Machine-learning estimates, not calculations

Q: What does estimated r2SCAN+rVV10 give for tetragonal AlGaAs2(100) [zincblende (110)] covered by cubic LaMg(100) (remark: this method failed a lab check: work of separation)?
A: The interfacial work of separation is 2 J m-2.

Task: estimate the estimated r2SCAN+rVV10 result for P6/mmm LaGa2(0001) on Pnma Ni3B(010).
Answer: interfacial work of separation 3.8 J m-2

Q: What does estimated r2SCAN+rVV10 give for Im-3m W(110) on F-43m BeTe(111)B (remark: this method failed a lab check: work of separation)?
A: The interfacial work of separation is 1.9 J m-2.

Q: What does estimated r2SCAN+rVV10 give for orthorhombic P2O5(100) covered by monoclinic MgWO4(110)?
A: The interfacial work of separation is 0.7 J m-2.

Q: What does estimated r2SCAN+rVV10 give for β′-TaRu(101) covered by cubic LaSb(100)?
A: The interfacial work of separation is 2.3 J m-2.

Q: What does estimated r2SCAN+rVV10 give for tetragonal BaZrN2(001) covered by orthorhombic AlO2H(100)?
A: The interfacial work of separation is 0.7 J m-2.

Task: estimate the estimated r2SCAN+rVV10 result for bcc Mo(111) covered by antiperovskite Ti3InN(111).
Answer: interfacial work of separation 4 J m-2

Task: estimate the estimated r2SCAN+rVV10 result for Pt(001) on Sc-terminated aluminium diboride-structured ScB2(0001) (remark: this method has passed no lab check, and failed one on pairs that react).
Answer: interfacial work of separation 6.1 J m-2

Q: What does estimated r2SCAN+rVV10 give for fcc Cu(111) covered by rhombohedral Ni3Se2(01-12)?
A: The interfacial work of separation is 1.4 J m-2.

Q: What does estimated r2SCAN+rVV10 give for cubic FeNi3(110) covered by cubic LaPd3(110)?
A: The interfacial work of separation is 3.5 J m-2.

Q: What does estimated r2SCAN+rVV10 give for CaCu5-type ThIr5(11-21) covered by hexagonal ZrNi3(10-10)?
A: The interfacial work of separation is 4.6 J m-2.

Task: estimate the estimated r2SCAN+rVV10 result for WC-type MoP(10-10) covered by C49 ZrSi2(021).
Answer: interfacial work of separation 2.2 J m-2